ZnAlSiAs3 in C2221 by ML-HSEsol → ε∞ 9.7